# Neural-network predictions for possibly hypothetical materials

[ML-r2SCAN] O5Ru2 (C2/c, no. 15), neutral Vac_O defect, O-rich regime: defect formation energy = 2.43 eV
[ML-r2SCAN] Ni3Se4 (Fd-3m), neutral Se vacancy, Se-rich: defect formation energy = 1.91 eV